Estimates for ideal, clean interfaces

Within surrogate r2SCAN+rVV10, the TiB₂(101̄2)/CuScS₂(112̄0) interface (remark: this method failed a lab check: work of separation) is found to have a work of separation of 2.7 J/m².
the BaSnO₃(110)/Ca₃WO₆(101̄) interface was studied in surrogate r2SCAN+rVV10, where its work of separation equals 2.7 J/m².
Within surrogate r2SCAN+rVV10, Pm-3m Pd3Sn(111) on P-6m2 MoP(0001) is found to have a work of separation of 3.9 J/m².
Within surrogate r2SCAN+rVV10, the ScB₂(112̄0)/PrOCl(001) interface (remark: this method failed a lab check: work of separation) is found to have a work of separation of 0.5 J/m².